Surrogate-model predictions

Calculations on Hf(0001) bonded to BaSO₄(100) (baryte structure) with surrogate r2SCAN+rVV10 (remark: this method failed a lab check: a work of adhesion's change between two substrates) yield an interfacial cleavage energy of 1.15 J/m2.
Calculations on GdTaO₄(001) (P2/c) covered by YPt₂(100) (Fd-3m) with surrogate r2SCAN+rVV10 (remark: this method failed a lab check: work of separation) yield a work of separation (WoS) of 1.54 J/m2.
Calculations on SrZnF₄(001) (I4₁/a) covered by Ge(100) (Fd-3m) with surrogate r2SCAN+rVV10 yield a work of separation (WoS) of 0.45 J/m2.
With surrogate r2SCAN+rVV10, we obtain for Pnnm Zr2Se(110) on Fm-3m La(111) a work of separation (WoS) of 2.19 J/m2.
Calculations on PdCoO₂(01-15) (R-3m) covered by NiAl(110) (Pm-3m) with surrogate r2SCAN+rVV10 yield a work of separation (WoS) of 2.84 J/m2.
Calculations on MgCN₂(11-20) (R-3m) covered by Mg₂PN₃(100) (Cmc2₁) with surrogate r2SCAN+rVV10 yield a work of separation (WoS) of 0.88 J/m2.
Calculations on P-3m1 Sb2Te(0001) on Fm-3m Cu(110) with surrogate r2SCAN+rVV10 yield a work of separation (WoS) of 1.47 J/m2.
Calculations on Nb₂AlC(0001) (P6₃/mmc) covered by ScGe(111) (Cmcm) with surrogate r2SCAN+rVV10 yield a work of separation (WoS) of 3.64 J/m2.
Calculations on Fd-3m Ti2C(100) on Pm-3m PrMg(100) with surrogate r2SCAN+rVV10 yield a work of separation (WoS) of 2.06 J/m2.
With surrogate r2SCAN+rVV10, we obtain for LaS(100) (Fm-3m) covered by TiRu(100) (Pm-3m) a work of separation (WoS) of 2.55 J/m2.
With surrogate r2SCAN+rVV10, we obtain for BaSe(100) (Fm-3m) covered by TaS₃(10-2) (P2₁/m) (remark: this method failed a lab check: work of separation) a work of separation (WoS) of 0.29 J/m2.
With surrogate r2SCAN+rVV10, we obtain for Ga₃PO₇(11-20) (R3m) covered by MoP(10-10) (P-6m2) (remark: this method failed a lab check: work of separation) a work of separation (WoS) of 1.75 J/m2.
Calculations on P63/mmc Ti2GaC(0001) on Im-3m Li(100) with surrogate r2SCAN+rVV10 yield a work of separation (WoS) of 1.94 J/m2.
Calculations on P21/m HfSe3(001) on Pbcn CaNb2O6(010) with surrogate r2SCAN+rVV10 yield a work of separation (WoS) of 0.33 J/m2.
Calculations on TaN(100) (Fm-3m) covered by FePt(101) (P4/mmm) with surrogate r2SCAN+rVV10 yield a work of separation (WoS) of 3.2 J/m2.
Calculations on Fe(110) on GaPO4(01−12) (berlinite structure) with surrogate r2SCAN+rVV10 (remark: this method failed a lab check: a work of adhesion's change between two substrates) yield an interfacial cleavage energy of 1.73 J/m2.